Neural-network predictions for known or invented materials

With an ML model of a dielectric-dependent hybrid+SOC, we obtain for the β-Al₀.₅In₀.₂₅Ga₁.₂₅O₃/β-AlIn₀.₂₅Ga₀.₇₅O₃ heterojunction on a (010) β-AlIn₀.₅Ga₀.₅O₃ substrate (remark: this method failed a lab check) a conduction band discontinuity ΔE_c (positive if higher in β-AlIn₀.₂₅Ga₀.₇₅O₃) of 0.38 eV.

Calculations on the β-Al₀.₇₅In₀.₂₅GaO₃/β-Al₁.₂₅Ga₀.₇₅O₃ heterojunction on a (2̄01) β-Al₀.₅Ga₁.₅O₃ substrate with an ML model of a dielectric-dependent hybrid+SOC (remark: this method failed a lab check) yield a conduction band discontinuity ΔE_c (positive if higher in β-Al₁.₂₅Ga₀.₇₅O₃) of 0.54 eV.

With an ML model of a dielectric-dependent hybrid+SOC, we obtain for the KTaO₃/Ca₀.₅Pb₀.₅SnO₃ heterojunction on a (001) Ba₀.₅Pb₀.₅SnO₃ substrate (remark: this method failed a lab check) a conduction band discontinuity ΔE_c (positive if higher in Ca₀.₅Pb₀.₅SnO₃) of 0.08 eV.

Calculations on PbZr0.5Ti0.5O3/LaScO3 on PrScO3(001) with an ML model of a dielectric-dependent hybrid+SOC (remark: this method failed a lab check) yield a conduction band discontinuity ΔE_c (positive if higher in LaScO₃) of 2.11 eV.

Calculations on the KNbO₃/Ca₀.₅Pb₀.₅Zr₀.₅Hf₀.₅O₃ heterojunction on a (001) YInO₃ substrate with an ML model of a dielectric-dependent hybrid+SOC (remark: this method failed a lab check) yield a conduction band discontinuity ΔE_c (positive if higher in Ca₀.₅Pb₀.₅Zr₀.₅Hf₀.₅O₃) of 2.46 eV.

Calculations on the Ba₀.₅Ca₀.₅Sn₀.₅Ti₀.₅O₃/NaTa₀.₅Sb₀.₅O₃ heterojunction on a (001) LSAT substrate with an ML model of a dielectric-dependent hybrid+SOC (remark: this method failed a lab check) yield a conduction band discontinuity ΔE_c (positive if higher in NaTa₀.₅Sb₀.₅O₃) of -0.06 eV.

With an ML model of a dielectric-dependent hybrid+SOC, we obtain for the CaSnO₃/Sr₀.₅Pb₀.₅Zr₀.₅Ge₀.₅O₃ heterojunction on a (001) LaAlO₃ substrate (remark: this method failed a lab check) a conduction band discontinuity ΔE_c (positive if higher in Sr₀.₅Pb₀.₅Zr₀.₅Ge₀.₅O₃) of 0.43 eV.

Calculations on SrZr0.25Ge0.75O3/PbZrO3 on KTa0.75Nb0.25O3(001) with an ML model of a dielectric-dependent hybrid+SOC (remark: this method failed a lab check) yield a conduction band discontinuity ΔE_c (positive if higher in PbZrO₃) of -0.36 eV.